Surrogate-model predictions

| Formula | Space group | Case | Method | Remark | Result |
|---|---|---|---|---|---|
| bixbyite In2O3 | - | complex of the F interstitial and Na on the In sublattice at nearest-neighbour separation | surrogate HSE06 | shallow levels aren't counted | ε(+1/0) referenced to the valence band edge 0.37 eV |
| hafnon (HfSiO4) | - | Lu on Si's site next to Zn on Hf's site | ML-predicted HSE06 | shallow levels aren't counted | -1/-2 ionization level above the VBM 1.76 eV |
| α-quartz SiO2 | P3221 | complex of Na on the Si site and a P_Si substitution | ML-predicted HSE06 | shallow levels aren't counted | +1/0 level, VBM-referenced 1.28 eV |
| La2O3 | P-3m1 | As hopping via vacancies, hexagonal, on O's site, paired with a vacancy of O, charge +1 | estimated r2SCAN | - | kinetic barrier to long-range diffusion 1.95 eV |
| alpha-quartz GeO2 | P3121 | B at a Ge site next to substitutional Sc on the Ge sublattice | ML-estimated HSE06 | - | binding energy (positive if they attract) (B_Ge(0) + Sc_Ge(0) → B_Ge–Sc_Ge(0)) 1.4 eV |
| zinc-blende BAs | - | S on As's site next to Si on B's site | ML-predicted HSE06 | shallow levels aren't counted | ε(+2/0) referenced to the valence band edge 0.92 eV |
| TiO2 | I41/amd | interstitial Fe in the +4 charge state, anatase | estimated r2SCAN | - | migration barrier 0.99 eV |
| CdTe | - | Zr atom at an interstitial site with charge +2, zinc-blende | ML-r2SCAN | - | migration barrier 1.14 eV |
| wurtzite GaN | P63mc | Co at an interstitial site immediately neighbouring Fe substituting for Ga | ML-predicted HSE06 | shallow levels aren't counted | +2/+1 ionization level above the VBM 1.26 eV |
| C | Fd-3m | Mg_C-Co_i pair | ML-HSE06 | - | energy released by the reaction Mg_C(-2) + Co_i(+1) → Mg_C–Co_i(-1) 3.72 eV |
| NiSi2 | Fm-3m | interstitial H, fluorite-type | estimated r2SCAN | - | migration barrier 0.41 eV |
| zinc-blende ZnSe | - | Mo_Zn-V_Zn complex | ML-estimated HSE06 | - | energy released by the reaction Mo_Zn(+2) + v_Zn(0) → Mo_Zn–v_Zn(+2) 0.34 eV |
| m-HfO2 | - | Fe interstitial beside a Li atom occupying a Hf site | ML-estimated HSE06 | shallow levels aren't counted | location of ε(0/-1) above the valence band edge 2.78 eV |
| ceria (CeO2) | Fm-3m | Al on Ce's site next to a vacancy of Ce | ML-predicted HSE06 | - | binding energy (Fermi level at mid-gap) 0.46 eV |
| wurtzite AlN | - | O at a site normally held by N as a nearest neighbour of Fe occupying one Al site | ML-HSE06 | shallow levels aren't counted | 0/-2 level, VBM-referenced 5.42 eV |
| Al2O3 | R-3c | I interstitial with charge -1, corundum | surrogate r2SCAN | - | long-range migration barrier 1.57 eV |
| wurtzite BeO | P63mc | Cu interstitial adjacent to the F interstitial | estimated HSE06 | - | complex binding energy, Cu_i(+1) + F_i(-1) → Cu_i–F_i(0) 1.33 eV |
| CuAu-I ordered InGaAs2 | P-4m2 | nearest-neighbour configuration of Be on the In sublattice and Sr occupying one Ga site, an ordered alloy | surrogate HSE06 | - | pair binding energy for a Fermi level at the valence band's top 0.69 eV |
| 4H-SiC | - | complex of a carbon atom at an interstitial site and interstitial potassium | estimated HSE06 | - | reaction energy gain for C_i(-2) + K_i(+1) → C_i–K_i(-1) 2.01 eV |
| germanium | - | +1 state of interstitial Au | ML-estimated HSE06 | - | migration barrier 0.17 eV |
| wurtzite ZnO | - | Ge(Zn) diffusing via V(Zn), q = -2 | ML-r2SCAN | - | diffusion barrier 1.36 eV |
| zircon (ZrSiO4) | - | Sn at a site normally held by Si adjacent to Hf at a site normally held by Zr | ML-HSE06 | - | complex binding energy for total charge -2 0.34 eV |
| Cu2O | Pn-3m | interstitial Mo atom, q = +2, cuprite | ML-predicted r2SCAN | - | kinetic barrier to long-range diffusion 0.83 eV |
| zinc-blende InP | - | Mn on the In sublattice next to an interstitial Cl atom | estimated HSE06 | - | neutral binding energy 1.43 eV |